Learned estimates of DFT results

When tellurium trioxide (01-12) on top of germanium (110) is calculated with ML-r2SCAN+rVV10 (remark: this method failed a lab check), the work of separation is 3.35 J/m².
We ran ML-r2SCAN+rVV10 on SrPd5 (10-10) on top of Lu2WO6 (001) (remark: this method failed a lab check) and found that its work of separation is 1.66 J/m².